orthorhombic Sr2PtRh3 in Pmm2, no. 25 by ML-DFT (r2SCAN) → longitudinal sound speed 4.17 km/s
Sc3CuGeSe7 in P63 by ML-r²SCAN+rVV10 → longitudinal sound speed 4.12 km/s
triclinic MnGa2SeS3 in P1, no. 1 by ML-r²SCAN+rVV10 → longitudinal sound speed 4.38 km/s
tetragonal La2AgZn2 in I4/mcm, no. 140 by ML-DFT (r2SCAN) → longitudinal sound speed 3.27 km/s
orthorhombic Sc2SnN in Cmmm, no. 65 by ML-DFT (r2SCAN) → longitudinal sound speed 6.09 km/s
orthorhombic Y2GaFe3 in Fmmm, no. 69 by ML-DFT (r2SCAN) → longitudinal sound speed 4.68 km/s
monoclinic ordered Ba0.25Sr0.25Ca0.5Se in P2/m, no. 10 by ML-r²SCAN+rVV10 → longitudinal sound speed 4.49 km/s
cubic Zn2Sn3 in Pm-3m, no. 221 by ML-r²SCAN+rVV10 → longitudinal sound speed 3.23 km/s